Estimates from a network trained on simulations for known or invented materials

## AgMg(110) on MgF2(100) (rutile structure)
ML-r2SCAN+rVV10 with HSE06 band edges results
Schottky barrier height for electrons: 1.92 eV

## film of Cu(001) on ScN(001) (rock salt structure)
ML-r2SCAN+rVV10 with HSE06 band edges results
Schottky barrier height for electrons: -0.18 eV

## film of RuAl(110) on KCl(001) (rock salt structure)
ML-r2SCAN+rVV10 with HSE06 band edges results
Schottky barrier height for electrons: 2.58 eV

## film of V(110) on ZnF2(100) (rutile structure)
ML-r2SCAN+rVV10 with HSE06 band edges results
Schottky barrier height for electrons: 1.25 eV

## TiAl(101) on GaN(11−20) (wurtzite structure)
ML-r2SCAN+rVV10 with HSE06 band edges results
Schottky barrier height for electrons: 0.87 eV

## film of Cu(001) on Zr-terminated CaZrO3(010) (orthorhombic perovskite structure)
ML-r2SCAN+rVV10 with HSE06 band edges results
Schottky barrier height for electrons: 2.17 eV

## Os(0001) on ZnAl2O4(001) (spinel structure)
ML-r2SCAN+rVV10 with HSE06 band edges results
Schottky barrier height for electrons: 2.87 eV

## film of Cu(001) on ThO2(110) (fluorite structure)
ML-r2SCAN+rVV10 with HSE06 band edges results
Schottky barrier height for electrons: 3.01 eV

## film of Ni(111) on LaGaO3(010) (orthorhombic perovskite structure)
ML-r2SCAN+rVV10 with HSE06 band edges results
Schottky barrier height for electrons: 2.88 eV

## film of Sn(100) on LaOCl(001) (matlockite structure)
ML-r2SCAN+rVV10 with HSE06 band edges results
Schottky barrier height for electrons: 1.75 eV

## film of Re(0001) on Li2SiO3(100) (lithium metasilicate structure)
ML-r2SCAN+rVV10 with HSE06 band edges results
Schottky barrier height for electrons: 3.11 eV

## film of Cu(001) on CaSnO3(001) (orthorhombic perovskite structure)
ML-r2SCAN+rVV10 with HSE06 band edges results
Schottky barrier height for electrons: 0.78 eV

## film of Au(111) on MgSiN2(100) (β-NaFeO2 structure)
ML-r2SCAN+rVV10 with HSE06 band edges results
Schottky barrier height for electrons: 3.67 eV

## W(110) on LaGaO3(010) (orthorhombic perovskite structure)
ML-r2SCAN+rVV10 with HSE06 band edges results
Schottky barrier height for electrons: 2.07 eV

## film of Os(0001) on MgWO4(010) (wolframite structure)
ML-r2SCAN+rVV10 with HSE06 band edges results
Schottky barrier height for electrons: 0.76 eV

## film of Au(111) on Li3PO4(010) (lithiophosphate structure)
ML-r2SCAN+rVV10 with HSE06 band edges results
Schottky barrier height for electrons: 5.16 eV